Estimates, from a fitted model

For each compound: ML-estimated thermal conductivity [W/(m K)]; ML-estimated enthalpy of formation from the elements [eV/atom]
Mn6Mo2N6O (R-3) 10.7, -0.69
BeAl1.99Cr0.01O4 31.2, -3.4
As$_{2}$MgSn 5.6, -0.37
B$_{4}$CuEu$_{2}$O$_{10}$ 6.0, -2.8
Y2Cr0.76Ga0.24SbO7 2.54, -2.9
Ni$_{0.9}$Hf$_{0.1}$ZrSe$_{3}$ 1.86, -1.1
Er$_{0.224}$Zr$_{0.896}$Sb$_{0.9}$Ir$_{0.98}$ 4.11, -1.0
O$_{15}$Tb$_{4}$Tl$_{6}$ 2.58, -2.1
Yb3Ga5O12 5.9, -2.9
Li$_{0.044}$Cu$_{0.506}$Ag$_{0.4}$InTe$_{2}$ 1.44, -0.33
ClSi 3.81, -0.8
TlAg9Se5 0.194, -0.15
CsMo$_{2}$O$_{8}$Y 2.36, -2.5
AsO$_{3}$Zn 3.18, -1.6
Cd$_{0.63}$Mn$_{0.37}$Te 1.51, -0.50
Mg$_{0.3}$Ca$_{2.7}$AlAs$_{3}$ 1.63, -1.1